Source of all values: a machine-learned model estimating the named method's output, not calculations or measurements. Some random noise has been added.

With exchange and correlation described by ML-estimated r2SCAN, the dopant segregation energy for an interstitial Nb atom at the plane of contact between PtSi (MnP type) and Ge(110) (remark: an idealized interface) is about -2.6 eV.
This section concerns the dopant-decorated vacancy ZnN2V in Ge, whose cluster binding energy (isolated neutral vacancy and dopants minus the neutral cluster) in ML-estimated HSE06 is about 4.4 eV.
In ML-estimated r2SCAN, the segregation energy (best interface site versus semiconductor bulk, negative values favour pile-up) associated with an interstitial N atom at the buried interface of K-covered Si(111) (remark: an idealized interface) is about -1.84 eV.
The ML-estimated r2SCAN result for the interface segregation energy of a single Al atom replacing Si at the interface of NbNi3 on Si(001) (remark: an idealized interface) is about -1.2 eV.
For the binding energy (drop in energy from two distant neutral defects to one neutral pair) for one Co atom in an interstitial position next to Cd at a site normally held by Si in SiGe, ordered as zinc blende (the real alloy is random), the ML-estimated HSE06 value is 1.5 eV.
As for Co(0001) bonded to WO3(001) (monoclinic tungsten trioxide structure) with 5.5 atoms of C per square nanometre in between (remark: this method failed a lab check: a work of adhesion's change between two substrates), the relaxed work of separation (cost per unit area of detaching the film, with the impurity on the more favourable face) with ML-estimated r2SCAN+rVV10 comes out at 0.6 J/m².
As for an extra Ti atom between lattice sites at the buried interface of VSi2-covered Ge(110) (remark: an idealized interface), the dopant segregation energy with ML-estimated r2SCAN comes out at about -3.1 eV.
The table lists the ML-estimated r2SCAN relaxed work of separation for N-ended Ti3AlN(001) (antiperovskite structure) coated with Cr(110), with 0.75 ML of O at the boundary (remark: not checked against measurements) as about 2.5 J/m².
The table lists the ML-estimated HSE06 binding energy (separated minus paired, all defects neutral) for the 1NN complex of the Bi_S substitutional defect with one S atom adsorbed on the sheet in monolayer WS2 as about 0.5 eV.
System: a dopant-vacancy complex of composition Zn2V in silicon with an extra O atom between lattice sites attached; functional: ML-estimated HSE06; trapping energy (energy released when the neutral cluster binds one more neutral interstitial): 2.9 eV.
With the ML-estimated r2SCAN functional, the interfacial segregation energy for the As_Si substitutional defect where In (body-centred tetragonal) meets Si(110) (remark: an idealized interface) works out to -0.96 eV.
If you need the separation energy per unit area (after relaxation, impurity kept on the side that minimizes the energy) for the Rh(001)/Ga2O3(11-20) (corundum structure) stack with an amount of B equivalent to 0.91 ML between the layers (remark: not checked against measurements), ML-estimated r2SCAN gives 2.02 J/m2.
